{"formula": "monoclinic BaCa4O5 (barium calcium oxide)", "sg": "C2/m, No. 12", "xc": "ML-r2SCAN meta-GGA", "modulus of elasticity [GPa]": 151}